| compound | space group | functional | shear modulus [GPa] |
|---|---|---|---|
| tetragonal LiZr3Te2N | P4/mmm, no. 123 | ML-r²SCAN | 39 |
| monoclinic TiP4 | C2/c, no. 15 | ML-GGA-PBEsol | 67 |
| orthorhombic Ag3Au3In | Amm2, no. 38 | ML-r²SCAN | 23 |
| tetragonal ordered Ba0.5Sr0.5Y3TiLi3Sb | P4mm, no. 99 | ML-r²SCAN | 20 |
| orthorhombic CuSi15 | Pmmn, no. 59 | ML-r2SCAN+rVV10 | 59 |
| cubic NaCu2 | Fd-3m, no. 227 | ML-r²SCAN | 33 |
| Zr12Ge3Sb | Fm-3 | ML-r²SCAN | 50 |
| monoclinic Pb3Se2Cl2 | C2/m, no. 12 | ML-r2SCAN+rVV10 | 11 |